Estimates, from a fitted model

# ML-estimated atomic volume [Å³ per atom]; ML-estimated formation enthalpy [eV/atom]
U0.92Cr0.08MnO4 | 12.8, -2.86
PuAl5Sn9Pt6 | 20, -0.64
U3Tl2W4O20 | 15.2, -2.58
PaNi2 | 15.5, -0.43
U2BiSe5 | 26, -1.23
CuPuC4O11 | 13.2, -1.75
Zr0.981U0.019S1.03Se0.97 | 24, -1.65
K2NpCu2S4 | 23, -1.28